At the ML-r2SCAN+U level, Si₂CoSnO₆ [Cm] (remark: without LO-TO splitting) shows a highest Γ-point phonon frequency of 1089 cm^-1.
At the ML-PBEsol+U level, Cd₂HfRuO₆ [P2₁/c] (remark: without LO-TO splitting) shows a highest Γ-point phonon frequency of 747 cm^-1.
At the ML-r2SCAN meta-GGA level, Eu₃GaN₃ [P6₃/m] (remark: without LO-TO splitting) shows a highest Γ-point phonon frequency of 602 cm^-1.
At the ML-r2SCAN meta-GGA level, RaZrAgGe₃O₁₀ [C2] (remark: without LO-TO splitting) shows a highest Γ-point phonon frequency of 865 cm^-1.
At the ML-r2SCAN meta-GGA level, Ba₃NiTa₂O₉ [P3̄m1] (remark: without LO-TO splitting) shows a highest Γ-point phonon frequency of 815 cm^-1.
At the ML-PBEsol+U level, Cu₂Nb₂O₇ [C2/m] (remark: without LO-TO splitting) shows a highest Γ-point phonon frequency of 925 cm^-1.
At the ML-r2SCAN+rVV10 level, LaHBrF [R3̄m] (remark: without LO-TO splitting) shows a highest Γ-point phonon frequency of 1055 cm^-1.
At the ML-r2SCANh level, Ra₇CrSbTe₂₂ [P4̄2₁m] (remark: without LO-TO splitting) shows a highest Γ-point phonon frequency of 200 cm^-1.